monoclinic LaYSc₂S₄ [P2/m]
functional: ML-optB86b-vdW
energy of formation: -2.15 eV/atom